## orthorhombic BaZrO<sub>7</sub>Te<sub>2</sub> (Ama2, #40)
ML-hybrid DFT (HSE06) results
estimated band gap E<sub>g</sub>: 3.67 eV

## tetragonal Hf<sub>3</sub>GeO<sub>8</sub> (I-42m, #121), point defect Ga<sub>Hf</sub>
ML-hybrid DFT (HSE06) results
remark: further charges may be stable
(0/-) thermodynamic transition level above the valence band edge: 0.73 eV